Machine-learning estimates for real and hypothetical materials

compound  method  remark  result
amorphous Ge23Sb18As5Te54  ML-DFT-HSE06  a learned potential made the glass  estimated Eg excluding tail states 1.2 eV
amorphous SiO2-Sc2O3 (molar ratio 94.7:5.3)  ML-DFT-r2SCAN  a learned potential made the glass  estimated band gap (tail states included) 4.8 eV
amorphous S55Ge25Ga20  ML-r2SCAN+D3  a learned potential made the glass  estimated Eg excluding tail states 2.0 eV
amorphous Te68As16Ga16  ML-DFT-HSE06  a learned potential made the glass  estimated Eg excluding tail states 1.3 eV
amorphous As31Te31Se30Ge8  ML-r2SCAN+D3  a learned potential made the glass  estimated Eg excluding tail states 1.3 eV
amorphous La0.57Si0.34Y0.09O1.21N0.3  ML-DFT-HSE06  a learned potential made the glass  estimated band gap (tail states included) 4.2 eV
amorphous Y74Ta23Si3 oxide  ML-DFT-HSE06  a learned potential made the glass  estimated band gap (tail states included) 5.0 eV
amorphous MgO–SiO2–Al2O3 (49.5 mol% MgO, 43 mol% SiO2, 7.5 mol% Al2O3)  ML-DFT-HSE06  a learned potential made the glass  estimated band gap (tail states included) 5.3 eV